Estimates for ideal, clean interfaces

Task: estimate the ML-predicted r2SCAN+rVV10 result for a cubic La2Hf2O7(110)/TiO2(101) (I4_1/amd) stack.
Answer: ideal work of separation (W_sep) 1.3 J/m2

Task: estimate the ML-predicted r2SCAN+rVV10 result for a rhombohedral Ni3Se2(10-11)/hexagonal NbN(10-10) stack.
Answer: ideal work of separation (W_sep) 1.1 J/m2

Q: What does ML-predicted r2SCAN+rVV10 give for Sc(0001) on top of N-terminated TaN(10−12) (tungsten carbide type) (remark: this method has passed no lab check, and failed one on pairs that react)?
A: The separation work is 4.2 J/m2.

Task: estimate the ML-predicted r2SCAN+rVV10 result for a tetragonal Sn(110)/SnSe(100) (Pnma) stack (remark: this method failed a lab check: work of separation).
Answer: ideal work of separation (W_sep) 0.5 J/m2

Task: estimate the ML-predicted r2SCAN+rVV10 result for a cubic RuSi(110)/cubic Li2Te(110) stack.
Answer: ideal work of separation (W_sep) 1.1 J/m2

Task: estimate the ML-predicted r2SCAN+rVV10 result for a cubic PbS(111)/cubic InP(111)A stack.
Answer: ideal work of separation (W_sep) 0.7 J/m2

Q: What does ML-predicted r2SCAN+rVV10 give for P21/c SrNb2O6(010) on F-43m GaP(110)?
A: The ideal work of separation (W_sep) is 0.5 J/m2.

Task: estimate the ML-predicted r2SCAN+rVV10 result for a rhombohedral Y2C(0001)/monoclinic TaSe3(10-1) stack.
Answer: ideal work of separation (W_sep) 2.4 J/m2

Task: estimate the ML-predicted r2SCAN+rVV10 result for an α-V3S(101)/tetragonal InGaAs2(100) [zincblende (110)] stack (remark: this method failed a lab check: work of separation).
Answer: ideal work of separation (W_sep) 2.3 J/m2

Task: estimate the ML-predicted r2SCAN+rVV10 result for a TaN(10-10) (P-6m2)/orthorhombic Sr3Sn2O7(100) stack (remark: this method failed a lab check: work of separation).
Answer: ideal work of separation (W_sep) 1.2 J/m2

Task: estimate the ML-predicted r2SCAN+rVV10 result for a trigonal MgBr2(0001)/orthorhombic Ca3GeO(110) stack.
Answer: ideal work of separation (W_sep) 0.4 J/m2

Q: What does ML-predicted r2SCAN+rVV10 give for a cubic LaPt2(111)/hexagonal SrAg5(0001) stack?
A: The ideal work of separation (W_sep) is 2.6 J/m2.

Q: What does ML-predicted r2SCAN+rVV10 give for a cubic NiAl(111)/cubic CaO(100) stack (remark: this method failed a lab check: work of separation)?
A: The ideal work of separation (W_sep) is 1.4 J/m2.

Q: What does ML-predicted r2SCAN+rVV10 give for a tetragonal Ba2PbO4(001)/stannite Cu2CdSnTe4(101) stack?
A: The ideal work of separation (W_sep) is 0.7 J/m2.

Task: estimate the ML-predicted r2SCAN+rVV10 result for an orthorhombic NiGe(001)/bcc Na(110) stack.
Answer: ideal work of separation (W_sep) 1.3 J/m2

Q: What does ML-predicted r2SCAN+rVV10 give for P63/mmc RhTe(10-10) on Pm-3m SrTiO3(110) (remark: this method failed a lab check: work of separation)?
A: The ideal work of separation (W_sep) is 0.5 J/m2.

Task: estimate the ML-predicted r2SCAN+rVV10 result for an AuCu3-type TmIn3(100)/orthorhombic HfSi(210) stack.
Answer: ideal work of separation (W_sep) 2.1 J/m2

Task: estimate the ML-predicted r2SCAN+rVV10 result for C2/c BiVO4(110) on P-3m1 Nd2O3(0001).
Answer: ideal work of separation (W_sep) 1.1 J/m2

Task: estimate the ML-predicted r2SCAN+rVV10 result for a MAX-phase Zr2InN(0001)/monoclinic ZrSe3(001) stack (remark: this method failed a lab check: work of separation).
Answer: ideal work of separation (W_sep) 2.9 J/m2

Q: What does ML-predicted r2SCAN+rVV10 give for P63/m Ti3Se4(10-10) on C2/m NbAs2(20-1)?
A: The ideal work of separation (W_sep) is 1.5 J/m2.

Q: What does ML-predicted r2SCAN+rVV10 give for an orthorhombic Ta3N5(001)/columbite MgNb2O6(100) stack?
A: The ideal work of separation (W_sep) is 2 J/m2.

Task: estimate the ML-predicted r2SCAN+rVV10 result for a cubic Ti2C(100)/cubic PbS(100) stack (remark: this method failed a lab check: work of separation).
Answer: ideal work of separation (W_sep) 2.6 J/m2

Task: estimate the ML-predicted r2SCAN+rVV10 result for a hexagonal Co(10-11)/cubic LaNi2(110) stack.
Answer: ideal work of separation (W_sep) 3.3 J/m2

Q: What does ML-predicted r2SCAN+rVV10 give for a bcc K(100)/cubic ZrB12(100) stack?
A: The ideal work of separation (W_sep) is 1.5 J/m2.